| formula | functional | remark | Young's modulus [GPa] |
|---|---|---|---|
| Hf19Ta7.3Al7O66.7 glass | ML-r2SCAN+rVV10 | a learned potential made the glass | 139 |
| Zn37Si8.7O54.3 glass | ML-r2SCAN+rVV10 | a learned potential made the glass | 85 |
| Si19.3Hf8.7Te5.3O66.7 glass | ML-r2SCAN+rVV10 | a learned potential made the glass | 68 |
| Si12.4Al11.4Nb9.7O66.4 glass | ML-r2SCAN+rVV10 | a learned potential made the glass | 75 |
| B23.9Si13.4O62.7 glass | ML-r2SCAN+rVV10 | a learned potential made the glass | 33.7 |
| silicon-arsenic glass (37 at.% Si and 63 at.% As) | ML-r2SCAN+rVV10 | a learned potential made the glass | 48.4 |
| amorphous W74Ni26 oxynitride with 39% N | ML-r2SCAN+rVV10 | a learned potential made the glass | 88 |
| BCN:H glass (22 at.% B, 8 at.% C, 22 at.% N and 48 at.% H, ρ = 2.432 g/cm³) | ML-r2SCAN+rVV10 | a learned potential made the glass | 298 |
| Si23.3Ti5.5La5.5O65.8 glass | ML-r2SCAN+rVV10 | a learned potential made the glass | 68 |
| Si30.1Mg11.1O33.5N25.3 glass | ML-r2SCAN+rVV10 | a learned potential made the glass | 145 |
| Zn24.1P14.8O61.1 glass | ML-r2SCAN+rVV10 | a learned potential made the glass | 69 |
| SiB0.615N0.308 glass (ρ = 2.293 g/cm³) | ML-r2SCAN+rVV10 | a learned potential made the glass | 138 |
| BCN:H glass (51 at.% B, 5 at.% C, 37 at.% N and 7 at.% H, ρ = 2.928 g/cm³) | ML-r2SCAN+rVV10 | a learned potential made the glass | 491 |
| amorphous Y89Ca11 oxide | ML-r2SCAN+rVV10 | a learned potential made the glass | 105 |
| B17.6Mg10.7P9.9O61.8 glass | ML-r2SCAN+rVV10 | a learned potential made the glass | 57 |
| amorphous Al46Si30B13P11 oxide | ML-r2SCAN+rVV10 | a learned potential made the glass | 77 |
| amorphous Bi52Ti24Ga15Co9 oxide | ML-r2SCAN+rVV10 | a learned potential made the glass | 65 |
| amorphous Hf65C26Sb9 oxide | ML-r2SCAN+rVV10 | a learned potential made the glass | 112 |
| Si33.6Ba2.9O50.1N13.3 glass | ML-r2SCAN+rVV10 | a learned potential made the glass | 87 |
| Si33.8La2.2O50.6N13.5 glass | ML-r2SCAN+rVV10 | a learned potential made the glass | 96 |
| arsenic-tellurium-selenium glass (25 at.% As, 28 at.% Te and 47 at.% Se) | ML-r2SCAN+rVV10 | a learned potential made the glass | 15.9 |
| SiN0.515 glass (ρ = 1.654 g/cm³) | ML-r2SCAN+rVV10 | a learned potential made the glass | 62 |
| Al11.2Hf9.7La7.9Nb7.2O59.5N4.5 glass | ML-r2SCAN+rVV10 | a learned potential made the glass | 114 |
| tantalum-boron-nitrogen glass (14 at.% Ta, 6 at.% B and 80 at.% N) | ML-r2SCAN meta-GGA | a learned potential made the glass; the modulus is about 15% above a fully relaxed glass's | 74 |